Estimates, from a fitted model

Columns: ML-estimated volume per atom [Å³ per atom]; ML-estimated ΔH_f [eV/atom]; ML-estimated Debye temperature [K]; ML-estimated melting point T_m [K]; ML-estimated isotropic shear modulus [GPa]
F6OZn4 = 11.38 -2.47 390 1299 38
H12LiN4RbS3 = 11.96 -0.38 284 460 7.5
V0.4Cl0.6PO4 = 14.86 -1.87 333 652 18
LiNdS2 = 21.5 -2.06 313 1722 30
AgO5TeV = 13.90 -1.50 274 942 23
Cu3IrMgO6 = 10.69 -1.19 388 1398 51
H2O5P2Sr3 = 15.00 -2.47 349 1266 29
ILaS = 32.1 -2.22 189 1548 18
Eu2S6W = 22.7 -1.40 220 1406 22
Al3Ca2SiY3 (space group P-62m) = 25.2 -0.55 347 1433 38
CoLiSe2 (space group R3m) = 17.28 -0.75 279 1140 29
AlGd3 = 28.2 -0.31 204 1434 27
As2CsInO7 = 16.03 -1.74 314 1369 29
Cu4Ge3La4O22Zr3 = 12.84 -2.72 427 1847 56
Y3In0.95Ga0.05C = 23.2 -0.67 370 1960 66
AgAs0.05F7Ru0.95 = 14.66 -1.60 188 494 10
O14Rb2Ru4Sr3 (space group P212121) = 14.36 -1.86 343 1451 38
I3O13RbV2 (space group Ima2) = 15.70 -1.24 264 782 20
MgRuSc4 = 21.7 -0.31 329 1300 32
BaCFLiO3 = 13.80 -2.68 350 1237 25
CsCl4BrO = 30.7 -0.81 116 311 3.9
B5Cd3FO16Pb6 = 13.87 -1.87 267 1275 28
CaFMgO4P = 11.43 -3.33 591 1655 52
HoKS4Sn = 26.8 -1.44 210 1242 15